Estimated by a model fitted to DFT

## hafnon (HfSiO4), V_O vacancy beside an Y_Hf substitution
estimated HSE06 results
binding energy (positive if they attract) (Y_Hf(-1) + v_O(-2) → Y_Hf–v_O(-3)): -0.62 eV